According to ML-r²SCAN, NH₄LaCl₄ (I4₁/a) has an effective mass of holes of 3.9 m_e.
At the ML-r2SCAN+rVV10 level, ZnBa₂Ge₂S₇ (Pmm2) shows an effective mass of holes of 1.46 m_e.
At the ML-r²SCAN level, Ga₄La₁₇Ge₉N₃₃ (F-43m) shows an effective mass of holes of 2.06 m_e.
At the ML-r2SCAN+U level, NiInMn₃P₂Se₈O₈ (P-1) shows an effective mass of holes of 4.0 m_e.
At the ML-r2SCAN+U+rVV10 level, MnK₂Cl₄F₂ (I4/mmm) shows an effective mass of holes of 1.61 m_e.
According to ML-r2SCAN+U, MnNa₂H₄ (I4₁/acd) has an effective mass of holes of 9.5 m_e.
According to ML-r2SCAN+U, WSnVRb₃Cl₁₂ (P31m) has an effective mass of holes of 4.5 m_e.
According to ML-r2SCAN+rVV10, TiRb₂TeS₂ (Cmcm) has an effective mass of holes of 0.67 m_e.
At the ML-HSE06 with spin-orbit coupling where it matters, averaged at 300 K, over all directions level, Zn₄TeS₃ (P3m1) shows an avg. m_h* at the HSE06 level of 0.53 m_e.
According to ML-r2SCAN+rVV10, Sr₅BaAs₄ (C2/m) has an effective mass of holes of 0.55 m_e.
At the ML-r²SCAN level, FeAsO₃ (R3m) shows an effective mass of holes of 2.60 m_e.
According to ML-r2SCAN+rVV10, C₁₆H₁₃MoN₂O₄S (P-1) has an effective mass of holes of 14.4 m_e.
At the ML-r2SCAN+rVV10 level, Ga₂₇Cs₈As₁₉ (R3) shows an effective mass of holes of 0.73 m_e.
According to ML-r2SCAN+rVV10, Ba4LaSc3Ag4Te8S4 (P21/c) has an effective mass of holes of 0.54 m_e.
According to ML-r2SCAN+rVV10, K₃AsSe₃ (P2₁/c) has an effective mass of holes of 6.1 m_e.
At the ML-r²SCAN level, WIn₂Ba₃O₉ (Immm) shows an effective mass of holes of 1.43 m_e.
According to ML-r2SCAN+U+rVV10, (H₃Se)FeMo₂Se₈·2H₂O (P1) has an effective mass of holes of 3.06 m_e.
According to ML-r2SCAN+U, FeSrBa₄Sb₂O₁₂ (Aea2) has an effective mass of holes of 3.6 m_e.
At the ML-r2SCAN+rVV10 level, P₁₁H₉S₂O₃ (P-6m2) shows an effective mass of holes of 2.81 m_e.
At the ML-r2SCAN+rVV10 level, Rb2Be3Si2S8 (C2) shows an effective mass of holes of 1.92 m_e.
At the ML-r²SCAN level, CeNH (F-43m) shows an effective mass of holes of 1.53 m_e.
At the ML-r2SCAN+U level, AlMnF₆ (P-1) shows an effective mass of holes of 7.6 m_e.
At the ML-r²SCAN level, BaPtO2 (Imma) shows an effective mass of holes of 0.95 m_e.
At the ML-r2SCAN+rVV10 level, DyCsO₂ (P6₃/mmc) shows an effective mass of holes of 2.56 m_e.